Surrogate-model predictions

formula, space group, case, functional, remark, result
4H-SiC, -, 1NN complex of Co at an interstitial site with the Fe interstitial, surrogate HSE06, shallow levels aren't counted, (+3/+2) level measured from the valence band maximum 0.2 eV
monoclinic HfO2, -, In on Hf's site next to interstitial N, estimated HSE06, -, binding energy for In_Hf(-1) + N_i(-1) → In_Hf–N_i(-2) -0.11 eV
monoclinic ZrO2, P21/c, Zn_Zr-V_Zr complex, ML-predicted HSE06, shallow levels aren't counted, transition level for -2/-4 relative to the VBM 2.32 eV
wurtzite GaN, -, F on N's site next to interstitial Cr, ML-predicted HSE06, shallow levels aren't counted, position of the +5/+4 level above the VBM 0.01 eV
θ-Al2O3, -, Ba at a site normally held by Al and Na occupying one Al site side by side, ML-predicted HSE06, -, binding energy of the neutral pair 1.6 eV
diamond cubic Si, Fd-3m, "vanadium (V, which isn't a vacancy) on Si's site next to interstitial Cu", ML-predicted HSE06 hybrid DFT, -, E_bind (positive = bound) for E_F = E_v + E_g/2 0.55 eV